Throughout this document, values are a machine-learned model's estimates of what the named functional would produce, not calculations or measurements. Some random noise has been added.

The ML-predicted r2SCAN value of the segregation energy (minimum dopant energy over interface sites minus its energy within the semiconductor) for Be substituting for Ge in the interfacial region of Ir2Si/Ge(111) (remark: an idealized interface) is about -1.26 eV.
Density functional theory with ML-predicted r2SCAN+rVV10 puts the interfacial work of separation (both surfaces relaxed, impurity retained by the one that binds it more strongly) for a film of Na(110) on B-ended aluminium diboride-type ZrB2(0001) with Cl at a dose of 1.2e15 cm^-2 at the interface (remark: this method has passed no lab check, and failed one on pairs that react) at 1.8 J/m2.
For reference, the ML-predicted HSE06 binding energy of the added interstitial for the S interstitial trapped by the vacancy-centred SnV cluster in Si (remark: all defects neutral) is about 4.1 eV.
Q: What is the ML-predicted HSE06 pair dissociation energy (energy needed to split the neutral pair into isolated neutral defects) for the 1NN complex of an extra Nb atom between lattice sites with one S atom in an interstitial position in LaAlO3? A: about 5.0 eV.
This section concerns an interface holding B impurities at 1.1e15 cm⁻² between Sn(100) and NbO(110) (niobium monoxide structure) (remark: this method has passed no lab check, and failed one on pairs that react), whose relaxed work of separation in ML-predicted r2SCAN+rVV10 is 1.58 J/m2.
For Ge at a site normally held by Si at the boundary between Si(001) and a film of Yb (fcc) (remark: an idealized interface), ML-predicted r2SCAN gives the segregation energy per atom (most stable interface position minus a position inside the semiconductor) as -0.1 eV.
ML-predicted r2SCAN+rVV10 predicts the work of separation for the Au(111)/TiN(110) (rock salt structure) boundary decorated with a sheet density of 5.9e14 Cr atoms per cm² (remark: this method has passed no lab check, and failed one on pairs that react) to be about 3.4 J/m².
Property: pair stabilization energy (energy saved by combining two neutral defects into a neutral complex); system: interstitial Nb as a nearest neighbour of the Cr interstitial in Ga2O3 (C2/m); ML-predicted HSE06 value: about 0.8 eV.
For a system consisting of one S atom in an interstitial position paired with a single Zn atom replacing Si at nearest-neighbour distance in SiGe, ordered as zinc blende (the real alloy is random) (remark: all defects neutral), the ML-predicted HSE06 defect-pair binding energy is 1.00 eV.
This section concerns the Sb(0001)/NiGe(011) (MnP structure) interface with F at 0.56 monolayer coverage (remark: not checked against measurements), whose relaxed interfacial work of separation in ML-predicted r2SCAN is about 0.2 J/m2.
In the case of an overlayer of Ag(111) on Fe2P-type Pd2Si(11-21) with Cl at a coverage of 0.20 ML at the buried interface (remark: not checked against measurements), the work of separation (relaxed separated slabs minus the joined interface, per unit area, with the impurity on its preferred side) from ML-predicted r2SCAN is 0.8 J/m2.
For the amorphous In0.8Nb0.2O1.7/Si(001) interface with one Sb atom in place of a host Si atom (remark: an idealized interface; a learned potential made the glass), we find the ML-predicted r2SCAN energy of segregation (dopant at the optimal interface site minus dopant in the semiconductor) to be -0.3 eV.
Based on ML-predicted r2SCAN+rVV10, the work of separation after relaxation for the K(110)/TaN-ended TaN(10-11) (tungsten carbide structure) interface after the addition of S impurities at 1.1e15 cm⁻² (remark: this method has passed no lab check, and failed one on pairs that react) is estimated at 1.2 J/m2.
Going by ML-predicted r2SCAN, the best-site segregation energy (interface minus semiconductor interior) for Be substituting for Ge located at the Ge(001)/Y5Si3 boundary (remark: an idealized interface) should be about -1.3 eV.
Our ML-predicted r2SCAN estimate of the interface segregation energy (lowest-energy interface site minus semiconductor bulk site) for Al occupying one Si site at the junction of Pt3Si (cementite type) and SiGe(110) (remark: an idealized interface) is about -0.9 eV.
Property: interstitial trapping energy; system: the complex formed when interstitial Sc joins a vacancy decorated with two S on adjacent substitutional sites in Si (remark: all defects neutral); ML-predicted HSE06 value: about 2.4 eV.
